Estimates from a network trained on simulations for materials that may not exist

Calculations on orthorhombic Ta6ZnC3Sb2 [Cmcm, #63] with ML-r²SCAN yield a modulus of elasticity in shear of 77 GPa.

Calculations on triclinic Ti4P2PtPbO16 [P-1, #2] with ML-r2SCAN+rVV10 yield a modulus of elasticity in shear of 55 GPa.

With ML-r²SCAN, we obtain for cubic Cs2SnRu2I6Br4 [Fm-3m, #225] a modulus of elasticity in shear of 9.2 GPa.

Calculations on orthorhombic Ba2LaInSe5 [Cmc2_1, #36] with ML-r2SCAN+rVV10 yield a modulus of elasticity in shear of 20.5 GPa.